ML-r²SCAN gives tetragonal In<sub>6</sub>PdCa in #123 a sunlight absorbed by an opaque piece of 31.7 %.
ML-r²SCAN gives orthorhombic Cu<sub>5</sub>MgTi<sub>2</sub> in #55 a sunlight absorbed by an opaque piece of 43.0 %.
ML-r²SCAN predicts that Sr2RuIn2 in C2/m has a sunlight absorbed by an opaque piece of 43.1 %.
ML-r²SCAN gives tetragonal Ag<sub>7</sub>Co<sub>2</sub>Fe<sub>14</sub>Al in #131 a sunlight absorbed by an opaque piece of 33.5 %.
ML-r²SCAN gives tetragonal ordered AlHf<sub>0.5</sub>Ti<sub>0.5</sub> in #123 a sunlight absorbed by an opaque piece of 42.5 %.
ML-r²SCAN gives hexagonal Pd<sub>3</sub>In<sub>7</sub> in #186 a sunlight absorbed by an opaque piece of 24.9 %.
ML-r²SCAN gives orthorhombic HfScB<sub>3</sub> in #63 a sunlight absorbed by an opaque piece of 51.5 %.
ML-r²SCAN gives hexagonal RhPt<sub>7</sub>Ti<sub>8</sub>Ca<sub>8</sub> in #187 a sunlight absorbed by an opaque piece of 47.7 %.